# Approximate values from a learned model for possibly hypothetical materials

Compound, Symmetry, Method, Vibrational contribution to the free energy at 298 K [meV/atom]
Ca4Te5P2S2, P-3, ML-r2SCAN+rVV10, -33
NaCa4Sb3O12, Im-3m, ML-r²SCAN, 35
PtSe2, "C2/m, monoclinic", ML-r2SCAN+rVV10, -24
KLi2AlO3, "Pnma, orthorhombic", ML-r²SCAN, 50
Ba3CaBiO6, "R-3, rhombohedral", ML-r²SCAN, -5
MnBiSbIrO6, P-1, ML-r2SCAN+U, 25
Li2NiMo2O8, "P-1, triclinic", ML-r2SCAN+U, 51
ZrP2Se7, I41/amd, ML-r2SCAN+rVV10, -23
TlNaMnO2, "Cccm, orthorhombic", ML-r2SCAN+U, -8
PdGeS3, "C2/m, monoclinic", ML-r2SCAN+rVV10, 1
Y7Ta3As4P5, "P4/mmm, tetragonal", ML-r2SCAN+rVV10, -14
BaCd2As2, "P-4, tetragonal", ML-r2SCAN+rVV10, -55
RuSn2, "Fddd, orthorhombic", ML-r²SCAN, -40
TiRuRhBi, "F-43m, cubic", ML-r²SCAN, -31
CuCoV4O12, "C2, monoclinic", ML-r2SCAN+U, 45
SrSn, "Pm-3m, cubic", ML-r²SCAN, -74